Machine-learning estimates, not calculations

Interstitial He (He_i) diffusion in AlAs (aluminum arsenide) (neutral charge state) was studied in surrogate r2SCAN, where its migration barrier equals 0.93 eV.
Within ML-r2SCAN, diffusion of the Cr_C-V_C complex in TaC (tantalum monocarbide) (space group Fm-3m) (rock-salt) is found to have a migration barrier of 4.13 eV.
Ni migration by the interstitial mechanism in SiGe (space group F-43m) (ordered zinc-blende, charge +2) was studied in ML-predicted r2SCAN, where its migration barrier equals 0.65 eV.
Within surrogate r2SCAN, Lu migration by the vacancy mechanism in SiC (space group F-43m) (3C, on Si's site, paired with a vacancy of Si, charge +1) is found to have a migration barrier of 5.36 eV.
Within estimated HSE06, interstitial Ta (Ta_i) diffusion in LaAlO3 (LAO) (space group R-3c) (rhombohedral, 1+ charge state) is found to have a migration barrier of 1.46 eV.
Interstitial F (F_i) diffusion in WSe2 (tungsten diselenide) (space group P63/mmc) (bulk 2H, 1+ charge state) was studied in ML-r2SCAN, where its migration barrier equals 1.39 eV.
Within surrogate HSE06, interstitial Pd (Pd_i) diffusion in SnO2 (stannic oxide) (space group P42/mnm) (rutile, neutral charge state) is found to have a migration barrier of 0.3 eV.
Interstitial Mn (Mn_i) diffusion in GaN (gallium(III) nitride) (1+ charge state) was studied in ML-r2SCAN, where its migration barrier equals 1.16 eV.